Estimates, from a fitted model

# ML-estimated elastic stiffness constant C44 [GPa]; ML-estimated volume per atom V₀ [Å³]; ML-estimated T_m [K]; ML-estimated coefficient of thermal conductivity [W/(m K)]; ML-estimated Debye temperature [K]
Fm-3m Rh0.3Ir0.7, 236 14.0 2400 144 437
AuPt, 53 15.8 1600 124 209
hexagonal CsO4RbSe (No. 173), 9.9 21 940 0.96 202
Li0.99Au0.01, 8.8 21 440 74 289
P4Ti3, 71 15.9 1700 7.6 541
Ga2Ta, 63 17.0 1500 13.6 328
DyFeIn, 43.9 21 1300 6.5 249
Cu2MnSb, 48.9 15.3 1100 20.8 226